crystal; space group; functional; estimated band gap [eV]
SrCaAl2I2O12; P1; ML-DFT (r2SCAN); 3.0